formula	symmetry	case	theory	surface formation energy [J/m^2]
Zn2InAl(12-38) surface	R-3m, #166	-	ML-r2SCAN meta-GGA	0.61
SrDy3Si4	Pmmn	(010) surface	ML-r2SCAN+rVV10	0.86